Estimates, from a fitted model

compound | ML-estimated energy gap [electron volts]
Cu₂ZnSn₀.₈₁Si₀.₁₉O₄: 1.74
Cu₃O₀.₀₈N₀.₉₂ [Pm-3m, No. 221]: 1.32
NaFe2BiS5: 0.70
Bi₂In₃SeTe: 0.23
Li₀.₁₅Na₀.₈₅O₂: 1.92
BiI0.7Br0.3: 0.16
Ga₄C₃: 1.57
Ag₂HfO₃: 2.55